# Predictions of a model fitted to DFT for possibly hypothetical materials (not first-principles results)

According to ML-r2SCAN+rVV10, the SnTeS bilayer (remark: this method failed a lab check) has a work of separation of 0.267 J/m2.